Q: What does ML-DFT-r2SCAN give for the interface between La3Sn7 and c-BN (001)?
A: The specific interface energy γi is 3.4 J m⁻².